Estimates, from a fitted model

For each compound: ML-estimated bulk modulus [GPa]; ML-estimated formation energy [eV/atom]; ML-estimated θ_D [kelvin]; ML-estimated shear modulus [GPa]
potassium lead fluoride K₃PbF₅ is 27.0 -2.71 240 13.3
manganese nitride Mn₃N is 149 -0.31 480 90
molybdenum bromide MoBr is 23.9 -0.44 160 12.8
rubidium zinc fluoride RbZnF₄ is 39.6 -2.46 280 17.9
Si2SnAs3 is 42.8 -0.14 260 26.0
Ir0.55Se0.45 is 153 -0.20 250 62
tungsten phosphide W₃P₇ is 221 -0.41 550 130
K₂In₂SiMo₄O₁₈ is 31.6 -2.15 290 19.1
Ta2AsSi is 197 -0.59 370 104
NiB2 is 241 -0.15 740 115
Ti2Se5I is 35.5 -0.96 200 18.1
intermetallic PtAu is 227 0.03 210 51
SbLuV₂O₈ is 142 -2.59 440 67
intermetallic MgNi is 86 -0.15 400 39.9
Sm₂ZnPdPb₂O₈ is 129 -2.12 320 52
Al0.92W0.08 is 91 -0.11 440 52
BCl₂ is 8.2 -0.93 170 4.82
MnIrP (P-62m) is 183 -0.57 330 83
hafnium oxide Hf₃O₂ is 212 -2.26 370 110
strontium barium oxide Sr₀.₈₅Ba₀.₁₅O is 89 -3.03 390 53
Nb3Rh0.6Au0.4 is 218 -0.22 320 84
yttrium scandium oxide Y₈Sc₂O₁₅ is 155 -3.95 520 70
sodium indium chromium oxide NaInCr₄O₈ is 179 -2.28 520 70
Gd₄O₄Se₃ is 88 -3.00 270 37.4